CuGaS$_2$ (I$\bar{4}$2d, no. 122), sulfur on the gallium site
functional: ML-HSE
remark: further charges may be stable
transition level above valence band (0/-1): 0.89 eV

BeCdSn2As4 (I-4), Co on Sn's site
functional: ML-HSE
remark: further charges may be stable
transition level above valence band (0/-1): 0.17 eV

LiGaSeS (Cc, no. 9), sulfur vacancy
functional: ML-DD-RSH-CAM
remark: further charges may be stable
transition level above valence band (0/-1): 3.48 eV

CuAlTe2 (I-42d), N on Te's site
functional: ML-HSE
remark: further charges may be stable
transition level above valence band (0/-1): 0.05 eV

Mg$_3$WN$_4$ (Pmn2$_1$, no. 31), substitutional nickel impurity at the magnesium site
functional: ML-DD-RSH-CAM
remark: further charges may be stable
transition level above valence band (0/-1): 4.23 eV

As2S5 (Cc), Si on As's site
functional: ML-DD-RSH-CAM
remark: further charges may be stable
transition level above valence band (0/-1): 1.66 eV

Mg$_2$GaSbN$_4$ (Pmn2$_1$, no. 31), substitutional lithium impurity at the magnesium site
functional: ML-DD-RSH-CAM
remark: further charges may be stable
transition level above valence band (0/-1): 1.40 eV

LaScO$_3$ (Pnma, no. 62), substitutional zirconium impurity at the lanthanum site
functional: ML-r2SCAN with HSE06 band edges
remark: further charges may be stable
transition level above valence band (0/-1): 5.44 eV

CdTe (F$\bar{4}$3m, no. 216), substitutional nitrogen impurity at the tellurium site
functional: ML-HSE
remark: further charges may be stable
transition level above valence band (0/-1): 0.07 eV

NbOI$_2$Cl (C2, no. 5), substitutional nitrogen impurity at the oxygen site
functional: ML-r2SCAN with HSE06 band edges
remark: further charges may be stable
transition level above valence band (0/-1): 0.52 eV

Er$_3$GaS$_6$ (Cmc2$_1$, no. 36), substitutional tantalum impurity at the gallium site
functional: ML-HSE
remark: further charges may be stable; 4f levels left out
transition level above valence band (0/-1): 2.83 eV

InGaB$_2$O$_6$ (Cm, no. 8), substitutional fluorine impurity at the oxygen site
functional: ML-HSE
remark: further charges may be stable
transition level above valence band (0/-1): 4.51 eV

ZnAl10O16 (R3m), Mg on Al's site
functional: ML-r2SCAN with HSE06 band edges
remark: further charges may be stable
transition level above valence band (0/-1): 1.38 eV

GaAlP2 (R3m), Mg on Ga's site
functional: ML-HSE
remark: further charges may be stable
transition level above valence band (0/-1): 0.04 eV

MgTa$_2$Ir$_3$Sb$_3$ (Cc, no. 9), substitutional silicon impurity at the antimony site
functional: ML-DD-RSH-CAM
remark: further charges may be stable
transition level above valence band (0/-1): 0.05 eV